Output of a DFT surrogate (not simulated directly):

| Compound | Space group | Case | Theory | Remark | Result |
|---|---|---|---|---|---|
| Ni(001)–LiCl(110) (rock salt type) interface | - | - | ML-r2SCAN+rVV10 with HSE06 band edges | - | Schottky barrier to the conduction band 3.5 eV |
| MgInSbO4 | #12 | - | ML-r2SCAN+U | - | electron effective mass 0.7 m0 |
| cubic TbHg(110)/orthorhombic GdGaO3(100) | - | - | ML-r2SCAN+rVV10 | this method failed a lab check | work of separation W_sep 2.3 J/m^2 |
| Cs2WBr2F4 | #139 | - | ML-r2SCAN+rVV10 | - | electron effective mass 25 m0 |
| ilmenite-type CaSnO3 | - | N incorporated on the O sublattice, in the growth that favours it most | ML-r2SCAN with HSE06 band edges | further charges may be stable | formation energy with the Fermi level at midgap 3.2 eV |
| Sc3TiMn2Ir18 | #107 | - | ML-r2SCAN meta-GGA | - | shear elastic modulus 151 GPa |
| a-Ni43Co32B25 (at.%) | - | - | ML-r2SCAN meta-GGA | a learned potential made the glass; the modulus is about 15% above a fully relaxed glass's | Young's modulus (Y) 159 GPa |
| CaAg on ZnO(000-1) | - | - | ML-r2SCAN meta-GGA | - | interfacial energy -2.2 J/m^2 |